Machine-learning estimates, not calculations

monoclinic AlNbO4(110) with a cubic TiRe(111) overlayer by surrogate r2SCAN+rVV10 (remark: this method failed a lab check: work of separation) -> work of separation 2.34 J/m²
tetragonal Ba2ZrS4(001) with an orthorhombic MgSiN2(100) overlayer by surrogate r2SCAN+rVV10 -> work of separation 1.35 J/m²
hexagonal Ti2AlC(0001) with a cubic ScB12(110) overlayer by surrogate r2SCAN+rVV10 -> work of separation 5.61 J/m²
tetragonal YVO4(110) with a hexagonal InGaO3(10-10) overlayer by surrogate r2SCAN+rVV10 -> work of separation 1.02 J/m²
Pmn21 Te2SO7(010) on R-3m RbLaSe2(10-14) by surrogate r2SCAN+rVV10 -> work of separation 0.23 J/m²
Cmcm ScSi(010) on Pnma Sr2Si(100) by surrogate r2SCAN+rVV10 (remark: this method failed a lab check: work of separation) -> work of separation 0.82 J/m²
P21/c NdSe2(100) on Fm-3m PbS(100) by surrogate r2SCAN+rVV10 -> work of separation 0.83 J/m²
cubic Nb3Pt(100) with a monoclinic Cu6Sn5(001) overlayer by surrogate r2SCAN+rVV10 -> work of separation 3.42 J/m²
tetragonal Nb4N5(100) with an orthorhombic PdGe(101) overlayer by surrogate r2SCAN+rVV10 -> work of separation 1.83 J/m²
monoclinic XeF4(10-2) with a tetragonal MnF2(100) overlayer by surrogate r2SCAN+rVV10 -> work of separation 0.79 J/m²
I4/mmm Mn3Ga(001) on Pm-3m AuZn(100) by surrogate r2SCAN+rVV10 -> work of separation 2.96 J/m²
Pm-3m Ti3AlC(100) on Pm-3m YB6(111) by surrogate r2SCAN+rVV10 -> work of separation 2.89 J/m²
GaSe(0001) [P6_3/mmc] with a monoclinic ZrSe3(001) overlayer by surrogate r2SCAN+rVV10 -> work of separation 0.25 J/m²
cubic LaN(100) with a hexagonal PtSb(10-10) overlayer by surrogate r2SCAN+rVV10 (remark: this method failed a lab check: work of separation) -> work of separation 0.83 J/m²
rhombohedral YI3(0001) with a cubic NiSi2(111) overlayer by surrogate r2SCAN+rVV10 (remark: this method failed a lab check: work of separation) -> work of separation 0.31 J/m²
I41md TaAs(101) on I41/amd Sn(100) by surrogate r2SCAN+rVV10 -> work of separation 1.82 J/m²
cubic Cu3TaSe4(110) with an orthorhombic CaZrO3(100) overlayer by surrogate r2SCAN+rVV10 -> work of separation 0.94 J/m²
orthorhombic Pb3O4(100) with a tetragonal BaHI(001) overlayer by surrogate r2SCAN+rVV10 -> work of separation 0.29 J/m²
monoclinic BiO2(11-1) with a monoclinic NbAs2(20-1) overlayer by surrogate r2SCAN+rVV10 (remark: this method failed a lab check: work of separation) -> work of separation 1.49 J/m²
monoclinic Ga2Se3(010) with a cubic Rh2P(111) overlayer by surrogate r2SCAN+rVV10 (remark: this method failed a lab check: work of separation) -> work of separation 1.23 J/m²
cubic SrF2(111) with a tetragonal AgYTe2(101) overlayer by surrogate r2SCAN+rVV10 -> work of separation 0.48 J/m²
cubic PbSe(110) with an orthorhombic Rb2P3(111) overlayer by surrogate r2SCAN+rVV10 -> work of separation 0.56 J/m²
cubic MgSe2(110) with a cubic NbRh3(110) overlayer by surrogate r2SCAN+rVV10 (remark: this method failed a lab check: work of separation) -> work of separation 3.22 J/m²
hexagonal Ta2GaC(0001) with a cubic YNi2(111) overlayer by surrogate r2SCAN+rVV10 -> work of separation 3.62 J/m²
R-3m B13C2(01-12) on R-3m Ba3V2O8(0001) by surrogate r2SCAN+rVV10 (remark: this method failed a lab check: work of separation) -> work of separation 1.22 J/m²
P4/nmm NdOCl(001) on P63/mmc CuAlO2(10-10) by surrogate r2SCAN+rVV10 -> work of separation 0.31 J/m²
Fm-3m Ir(100) on C2/m Nb6C5(110) by surrogate r2SCAN+rVV10 -> work of separation 4.63 J/m²
cubic BeSe(100) with a tetragonal MoO2(100) overlayer by surrogate r2SCAN+rVV10 (remark: this method failed a lab check: work of separation) -> work of separation 1.46 J/m²
Fm-3m Li2Te(110) on F-43m BN(110) by surrogate r2SCAN+rVV10 -> work of separation 0.4 J/m²
Fddd TiSi2(111) on Fm-3m ThGe(100) by surrogate r2SCAN+rVV10 -> work of separation 1.87 J/m²
Pm-3m VTc(110) on P63/mmc Cd(10-11) by surrogate r2SCAN+rVV10 -> work of separation 2.89 J/m²
Pnma NiSi(011) on Fm-3m TbN(100) by surrogate r2SCAN+rVV10 (remark: this method failed a lab check: work of separation) -> work of separation 2.25 J/m²